Estimates, from a fitted model

# ML-estimated atomic volume Ω [Å³]; ML-estimated incompressibility [GPa]; ML-estimated room-temperature thermal conductivity [W/(m K)]; ML-estimated linear thermal expansion coefficient [10⁻⁶/K]
K0.16Na0.84NbO3 | 12.40 131 2.33 11
Mo3C9Se22 | 26.9 11.0 3.50 22
AgMgErTe3 | 28.8 40.3 0.78 13
Ba3AuSe4Cl (I4/mcm) | 30.2 36.8 0.59 17
Li2RbF3 (Pbcn, #60) | 13.66 37.7 1.82 31
CdGe2H6SeNCl (P2_1/c, #14) | 15.06 18.0 0.95 21
Ba0.6Mg0.4Ag2GeS4 | 22.8 49.5 0.422 11
BH4C5Cl2F2 | 13.00 8.2 1.82 32